Wherever a method is named below, the value is a machine-learned estimate of what it would give, not a calculation or measurement. Some random noise has been added.

In the case of a layer of Ce(111) on a substrate of PtCoO2(11-20) (delafossite structure) with B at 1.00 monolayer coverage sandwiched between them (remark: this method has passed no lab check, and failed one on pairs that react), the separation energy per unit area (after relaxation, impurity kept on the side that minimizes the energy) from ML-estimated r2SCAN+rVV10 is 4.45 J/m².
The predicted relaxed film-substrate work of separation for α-cristobalite-type SiO2(001) covered first with 10.4 atoms of S per square nanometre and then with Pt(111) (remark: not checked against measurements), using ML-estimated r2SCAN, is 0.24 J/m².
ML-estimated r2SCAN+rVV10 predicts the relaxed adhesion energy (work per area to split the interface, minimized over which surface keeps the impurity) for CrB-type VB(101) covered first with Cl at an areal density of 4.4 nm^-2 and then with Au(111) (remark: this method has passed no lab check, and failed one on pairs that react) to be 1.0 J/m2.
The ML-estimated r2SCAN relaxed interfacial work of separation for the NiAl(110)/YF3(010) (β-YF3 structure) interface with 2.4 atoms/nm² of F (remark: not checked against measurements) is 0.4 J/m2.
The ML-estimated r2SCAN+rVV10 functional places the separation energy per unit area (after relaxation, impurity kept on the side that minimizes the energy) for the Tl(0001)/CrB-type NbB(111) junction incorporating N at 4.9 atoms per nm² (remark: this method has passed no lab check, and failed one on pairs that react) at about 1.24 J/m².
The ML-estimated r2SCAN+rVV10 relaxed separation energy per unit area for an interface holding F at 11.8 atoms per nm² between W(110) and Nb2C(0001) (anti-CdI2 structure) (remark: this method has passed no lab check, and failed one on pairs that react) is 0.6 J/m2.
For the CuZn(110)-on-Co2Si-type Ni2Si(210) interface carrying 10.5 H atoms per square nanometre (remark: this method has passed no lab check, and failed one on pairs that react), the work of separation at the ML-estimated r2SCAN+rVV10 level of theory is about 1.8 J/m2.
The ML-estimated r2SCAN number for the work of separation (relaxed separated slabs minus the joined interface, per unit area, with the impurity on its preferred side) of the Ca(111)/Sc2O3(110) (bixbyite structure) boundary decorated with 13.2 atoms/nm² of Si (remark: not checked against measurements) is 0.9 J/m².
We report the ML-estimated r2SCAN+rVV10 relaxed adhesion energy (work per area to split the interface, minimized over which surface keeps the impurity) for the TiAl(101)/HfO2(-111) (baddeleyite structure) stack with Cl impurities at 6.9e14 cm⁻² between the layers (remark: this method failed a lab check: a work of adhesion's change between two substrates) as 0.4 J/m².
We report the ML-estimated r2SCAN work of separation for Pb(001) on N-ended Ti3AlN(001) (antiperovskite structure) with 5.2e14 atoms/cm² of B trapped beneath the film (remark: not checked against measurements) as about 0.9 J/m².
